A fitted model's guesses (not simulated directly).

Within ML-r2SCAN with HSE06 band edges, a Li-on-Zn substitution (Li_Zn) in magnesium zinc oxide (MgZnO2) in P3m1, #156 (remark: further charges may be stable) is found to have a charge-state transition level (0/1-) referenced to the VBM of 1.00 eV.
Within ML-HSE06 hybrid DFT, a Cl-on-O substitution (Cl_O) in MgSeO4 in Cmcm, #63 (remark: further charges may be stable) is found to have a charge-state transition level (0/1-) referenced to the VBM of 3.05 eV.
Within ML-HSE06 hybrid DFT, a Nb-on-Zr substitution (Nb_Zr) in CaZrGeO5 in P-1, #2 (remark: further charges may be stable) is found to have a charge-state transition level (0/1-) referenced to the VBM of 4.88 eV.
Within ML-DD-RSH-CAM, a Te-on-In antisite defect (Te_In) in In2SiTe in I-42d, #122 (remark: further charges may be stable) is found to have a charge-state transition level (0/1-) referenced to the VBM of 0.57 eV.
Within ML-HSE06 hybrid DFT, a Ge-on-P substitution (Ge_P) in strontium phosphide (Sr3P4) in Fdd2, #43 (remark: further charges may be stable) is found to have a charge-state transition level (0/1-) referenced to the VBM of 0.79 eV.
An As-on-O substitution (As_O) in calcium aluminum hafnium oxide (Ca2Al2Hf2O9) in Pbcn, #60 was studied in ML-DD-RSH-CAM (remark: further charges may be stable), where its charge-state transition level (0/1-) referenced to the VBM equals 4.93 eV.
Within ML-r2SCAN with HSE06 band edges, a B-on-O substitution (B_O) in BaNbSbO6 in P-31c, #163 (remark: further charges may be stable) is found to have a charge-state transition level (0/1-) referenced to the VBM of 3.43 eV.
Gd vacancy in Sr7Gd3Ta3Nb2O24 in P21/c was studied in ML-r2SCAN with HSE06 band edges (remark: further charges may be stable), where its charge-state transition level (0/1-) referenced to the VBM equals 1.28 eV.